# Estimates from a network trained on simulations for real and hypothetical materials (not first-principles results)

With ML-r²SCAN, we obtain for a largely disordered MgV/HfSiO4 stack (remark: a learned potential made the glass; this method failed a lab check) an effective work function of 3.70 eV.
Calculations on a largely disordered W/ZrO2 stack, with 7 interfacial O atoms per nm² with ML-r²SCAN (remark: a learned potential made the glass; this method failed a lab check) yield an effective work function of 4.19 eV.
With ML-r²SCAN, we obtain for a crystalline TaZrN2/Al2O3 stack (remark: a learned potential made the glass; this method failed a lab check) an effective work function of 4.53 eV.
Calculations on a Ca3Os/ZrO2 stack with ML-r²SCAN (remark: a learned potential made the glass; this method failed a lab check) yield an effective work function of 3.55 eV.
Calculations on a V3W/SiO2 stack with ML-r²SCAN (remark: a learned potential made the glass; this method failed a lab check) yield an effective work function of 3.97 eV.
With ML-r²SCAN, we obtain for Nb3Ta on amorphous HfO2 (remark: a learned potential made the glass; this method failed a lab check) an effective work function of 3.74 eV.
With ML-r²SCAN, we obtain for crystalline Nb3TaC4 on amorphous HfO2 with 2 O/nm² between them (remark: a learned potential made the glass; this method failed a lab check) an effective work function of 4.87 eV.
With ML-r²SCAN, we obtain for a crystalline OsIr/ZrO2 stack (remark: a learned potential made the glass; this method failed a lab check) an effective work function of 4.83 eV.
With ML-r²SCAN, we obtain for Sc3Os on amorphous HfO2 (remark: a learned potential made the glass; this method failed a lab check) an effective work function of 3.34 eV.
Calculations on crystalline Mo3Ir on amorphous ZrO2 with 2 O/nm² between them with ML-r²SCAN (remark: a learned potential made the glass; this method failed a lab check) yield an effective work function of 4.26 eV.
Calculations on a MoSi3/SiO2 stack with ML-r²SCAN (remark: a learned potential made the glass; this method failed a lab check) yield an effective work function of 4.33 eV.
With ML-r²SCAN, we obtain for a Mg3Ir/ZrO2 stack, with 2 interfacial O atoms per nm² (remark: a learned potential made the glass; this method failed a lab check) an effective work function of 3.57 eV.
Calculations on a ReCd/HfO2 stack with ML-r²SCAN (remark: a learned potential made the glass; this method failed a lab check) yield an effective work function of 3.83 eV.
With ML-r²SCAN, we obtain for a crystalline Tc3TaN4/HfO2 stack, with 2 interfacial O atoms per nm² (remark: a learned potential made the glass; this method failed a lab check) an effective work function of 4.54 eV.
With ML-r²SCAN, we obtain for Bi3Pt on amorphous HfO2 (remark: a learned potential made the glass; this method failed a lab check) an effective work function of 4.41 eV.
With ML-r²SCAN, we obtain for a largely disordered PdNi/Al2O3 stack (remark: a learned potential made the glass; this method failed a lab check) an effective work function of 4.95 eV.
With ML-r²SCAN, we obtain for a MoTi/ZrO2 stack (remark: a learned potential made the glass; this method failed a lab check) an effective work function of 3.85 eV.
Calculations on a Ca3Mo/SiO2 stack with ML-r²SCAN (remark: a learned potential made the glass; this method failed a lab check) yield an effective work function of 3.01 eV.
Calculations on a largely disordered CdPt/ZrO2 stack with ML-r²SCAN (remark: a learned potential made the glass; this method failed a lab check) yield an effective work function of 4.44 eV.
Calculations on a crystalline Tc/Al2O3 stack with ML-r²SCAN (remark: a learned potential made the glass; this method failed a lab check) yield an effective work function of 4.51 eV.
With ML-r²SCAN, we obtain for a crystalline Ni3TaN4/Al2O3 stack (remark: a learned potential made the glass; this method failed a lab check) an effective work function of 4.21 eV.
Calculations on a largely disordered Zr3Rh/Al2O3 stack with ML-r²SCAN (remark: a learned potential made the glass; this method failed a lab check) yield an effective work function of 3.62 eV.
Calculations on a crystalline MoWN2/SiO2 stack with ML-r²SCAN (remark: a learned potential made the glass; this method failed a lab check) yield an effective work function of 4.44 eV.
Calculations on crystalline NiV on amorphous Al2O3 with ML-r²SCAN (remark: a learned potential made the glass; this method failed a lab check) yield an effective work function of 4.27 eV.
With ML-r²SCAN, we obtain for crystalline Nb3NiN4 on amorphous HfO2 (remark: a learned potential made the glass; this method failed a lab check) an effective work function of 3.88 eV.
Calculations on a Pt3Hf/Al2O3 stack with ML-r²SCAN (remark: a learned potential made the glass; this method failed a lab check) yield an effective work function of 4.83 eV.
With ML-r²SCAN, we obtain for a largely disordered TiTl/HfO2 stack (remark: a learned potential made the glass; this method failed a lab check) an effective work function of 3.68 eV.
Calculations on a Pt3V/HfSiO4 stack, with 4.5 interfacial O atoms per nm² with ML-r²SCAN (remark: a learned potential made the glass; this method failed a lab check) yield an effective work function of 5.74 eV.
With ML-r²SCAN, we obtain for crystalline ScTa on amorphous HfO2 with 7 O/nm² between them (remark: a learned potential made the glass; this method failed a lab check) an effective work function of 3.44 eV.
Calculations on an Ag3Ni/ZrO2 stack with ML-r²SCAN (remark: a learned potential made the glass; this method failed a lab check) yield an effective work function of 4.09 eV.
Calculations on a crystalline Mo3AlC4/ZrO2 stack with ML-r²SCAN (remark: a learned potential made the glass; this method failed a lab check) yield an effective work function of 3.92 eV.
With ML-r²SCAN, we obtain for Mo3Co on amorphous ZrO2 (remark: a learned potential made the glass; this method failed a lab check) an effective work function of 4.07 eV.